Within ML-r2SCAN, Zn3AuCa [Cmcm] is found to have a formation energy of -0.4 eV/atom.
Within ML-r2SCAN, LaZn deposited on amorphous zirconia (remark: a learned potential made the glass) is found to have an unrelaxed work of adhesion of 3.4 J m⁻².
Ni2Mn3NbP6O24 [P4bm] was studied in ML-r2SCAN+U, where its hole effective mass mp* equals 4 m_0.
Within ML-r2SCAN, ditungsten boride on a gallium antimonide (110) substrate is found to have an interface energy E_int of 1.9 J m⁻².
The (111) surface plane of CaSr2H6 [Fm-3m] was studied in ML-r2SCAN, where its surface energy per unit area equals 0.4 J m⁻².
IrMg on amorphous HfO2 with 7 O/nm² between them was studied in ML-r2SCAN (remark: a learned potential made the glass), where its unrelaxed work of adhesion equals 3.8 J m⁻².
Within ML-RPBE, the (010) surface of CoSb3Si4 [Cm] is found to have a RPBE adsorption energy of H of -0.4 eV.
amorphous Y70Al11Zr10Hf9 oxynitride with 6% N was studied in ML-r2SCAN with HSE06's shift (remark: a learned potential made the glass; this method failed a lab check), where its estimated optical gap E_opt from Tauc extrapolation equals 4.4 eV.